Sr3MgBe28Te32 [P-1] was studied in ML-r²SCAN+rVV10, where its isotopically pure average lattice thermal conductivity at room temperature (r2SCAN, BTE) equals 3 W m-1 K-1.

Within ML-DFT-r2SCAN, LiSbO3 [R-3] (temp. 300 K) is found to have an isotopically pure lattice thermal conductivity of 8 W m-1 K-1.

Within ML-DFT-r2SCAN, MgAlVS4 [Imma] is found to have an isotopically pure average lattice thermal conductivity at room temperature (r2SCAN, BTE) of 10 W m-1 K-1.

Within ML-r²SCAN+rVV10, TcSO [P-1] (at 300 K) is found to have an isotopically pure lattice thermal conductivity of 31 W m-1 K-1.

Ga2S3 [Imm2] (at 300 K) was studied in ML-r²SCAN+rVV10, where its isotopically pure lattice thermal conductivity equals 13 W m-1 K-1.

Within ML-r²SCAN+rVV10, Rb3Sr2NpSe6 [C2/m] (temperature: 300) is found to have an isotopically pure average lattice thermal conductivity at room temperature (r2SCAN, BTE) of 1.7 W m-1 K-1.

CaZn2Sb2 [P63/mmc] (temp. 300 K) was studied in ML-DFT-r2SCAN, where its isotopically pure lattice thermal conductivity equals 2.7 W m-1 K-1.

Within ML-r²SCAN+U, Fe3CrSn2(PO4)6 [R3] (temp. 300 K) is found to have an isotopically pure lattice thermal conductivity of 1.8 W m-1 K-1.

Within ML-DFT-r2SCAN, Ca6TiO8 [Fm-3m] (temperature: 300) is found to have an isotopically pure average lattice thermal conductivity at room temperature (r2SCAN, BTE) of 8 W m-1 K-1.

Within ML-DFT-r2SCAN, CuMg(SeO4)2 [P21/c] (temp. 300 K) is found to have an isotopically pure lattice thermal conductivity of 4 W m-1 K-1.

Al4AsP3Se12 [C2/m] (at 300 K) was studied in ML-DFT-r2SCAN, where its isotopically pure lattice thermal conductivity equals 1.4 W m-1 K-1.

Mg4Be7Zn9Se10S10 [Cc] (temp. 300 K) was studied in ML-r²SCAN+rVV10, where its isotopically pure lattice thermal conductivity equals 10 W m-1 K-1.

Within ML-DFT-r2SCAN, Ba2LaSbO6 [Fm-3m] (temp. 300 K) is found to have an isotopically pure lattice thermal conductivity of 2.0 W m-1 K-1.

Within ML-DFT-r2SCAN, KCO2N3 [R-3m] is found to have an isotopically pure average lattice thermal conductivity at room temperature (r2SCAN, BTE) of 0.8 W m-1 K-1.

Li6Zr2Te37As22 [C2/m] (at 300 K) was studied in ML-r²SCAN+rVV10, where its isotopically pure lattice thermal conductivity equals 0.7 W m-1 K-1.

Within ML-DFT-r2SCAN, Gd2Si2O7 [C2/m] (temp. 300 K) is found to have an isotopically pure lattice thermal conductivity of 6 W m-1 K-1.

LiZrIrGe [F-43m] (temp. 300 K) was studied in ML-DFT-r2SCAN, where its isotopically pure lattice thermal conductivity equals 8 W m-1 K-1.

Within ML-DFT-r2SCAN, Ca6ZrO8 [Fm-3m] is found to have an isotopically pure average lattice thermal conductivity at room temperature (r2SCAN, BTE) of 8 W m-1 K-1.

LiInSiS4 [Imma] was studied in ML-r²SCAN+rVV10, where its isotopically pure average lattice thermal conductivity at room temperature (r2SCAN, BTE) equals 5 W m-1 K-1.

LuSe2 [Pnma] was studied in ML-DFT-r2SCAN, where its isotopically pure average lattice thermal conductivity at room temperature (r2SCAN, BTE) equals 1.9 W m-1 K-1.

BaTlMo2O8 [C2/c] (temp. 300 K) was studied in ML-DFT-r2SCAN, where its isotopically pure lattice thermal conductivity equals 0.9 W m-1 K-1.

Cs4ZnSnBi2Te2 [C2/m] was studied in ML-DFT-r2SCAN, where its isotopically pure average lattice thermal conductivity at room temperature (r2SCAN, BTE) equals 0.3 W m-1 K-1.

Sr3Al2In2Bi2S12 [Cmcm] was studied in ML-r²SCAN+rVV10, where its isotopically pure average lattice thermal conductivity at room temperature (r2SCAN, BTE) equals 1.0 W m-1 K-1.

La3In4BO12 [P1] (at 300 K) was studied in ML-DFT-r2SCAN, where its isotopically pure lattice thermal conductivity equals 2.9 W m-1 K-1.